Estimated by a model fitted to DFT

monoclinic HfO2, nearest-neighbor pair of an extra, interstitial hafnium atom and a copper interstitial | ML-HSE06 (remark: shallow levels aren't counted) | ε(0/-1) above the valence band maximum: 5.03 eV
wurtzite AlN in P63mc, Ca on Al's site next to W on Al's site | ML-predicted HSE06 (remark: shallow levels aren't counted) | ε(+1/0) − E_V: 3 eV
wurtzite GaN, Mn atom at an interstitial site paired with an extra, interstitial Ni atom | ML-HSE06 (remark: shallow levels aren't counted) | thermodynamic charge transition level (+2/+1) from the valence band: 1.49 eV
cubic BN, Si on B's site next to interstitial F | surrogate HSE06 (remark: shallow levels aren't counted) | +1/0 thermodynamic level (from VBM): 0.45 eV
monoclinic ZrO2 in P21/c, W-on-Zr substitution and one F atom in place of a host O atom side by side | ML-predicted HSE06 (remark: shallow levels aren't counted) | ε(+2/+1) above the valence band maximum: 3.28 eV
α-Al2O3 in R-3c, nearest-neighbor pair of rhenium on the aluminum site and lanthanum substituting for aluminum | estimated HSE06 (remark: shallow levels aren't counted) | transition level for +2/+1 relative to the VBM: 2.99 eV
3C-SiC, Pt on C's site next to Te on C's site | surrogate HSE06 (remark: shallow levels aren't counted) | +2/+1 charge-state transition energy above the VBM: 1.16 eV
Hf0.5Zr0.5O2 in hafnia's polar orthorhombic form, with Hf and Zr in alternate (001) planes, single Mn interstitial as a nearest neighbour of the Ge-on-Zr substitution | estimated HSE06 (remark: shallow levels aren't counted) | thermodynamic +5/+4 level above the valence band: 1.07 eV
hexagonal La2O3, nearest-neighbor pair of a N_i interstitial and an extra, interstitial H atom | ML-estimated HSE06 (remark: shallow levels aren't counted) | energy of the 0/-2 transition above the valence band top: 3.68 eV
2H-MoS2 in P63/mmc, Ni on the Mo sublattice directly beside the Se_S substitutional defect | surrogate HSE06 (remark: shallow levels aren't counted) | ε(-2/-3) referenced to the valence band edge: 1.41 eV
α-quartz SiO2, extra F atom between lattice sites and S at a site normally held by O on neighbouring sites | surrogate HSE06 (remark: shallow levels aren't counted) | 0/-1 charge-state transition energy above the VBM: 3.44 eV